# Predictions of a model fitted to DFT for real and hypothetical materials (not calculations)

Calculations on V2Ir2AlSi (Pm) with ML-r²SCAN yield a r2SCAN gap without SOC of 0.28 eV.

With ML-r²SCAN+SOC, we obtain for RaGeO3 (#62) a valence-band spin-splitting strength αv of 0.0000 eV Å.

Calculations on RbV3O6(SeO3)2 (P63) with ML-r²SCAN yield an estimated band-gap deformation potential dE_g/d ln V of -0.06 eV.

Calculations on Nb4Ga (C2/m) with ML-r²SCAN yield an atomic volume of 17.4 Å3/atom.